Compound & Symmetry & Case & Functional & Result \\
\hline
cubic Y$_6$Mg$_{23}$Ag & No. 225 & neutral Ag vacancy defect, Ag-rich conditions & ML-r2SCAN & defect formation energy 1.5 eV \\
orthorhombic BaAu$_2$SnSe$_4$ & No. 50 & - & ML-r2SCAN & shear modulus 10 GPa \\
Imma Ca3GeO(110) on P63/mmc WS2(0001) & - & - & ML-r²SCAN+rVV10 with HSE06 band edges & valence offset (film less substrate) 1.3 eV \\
monoclinic Mg$_3$Au$_8$Sn$_3$ & No. 6 & - & ML-r2SCAN & bulk modulus 90 GPa \\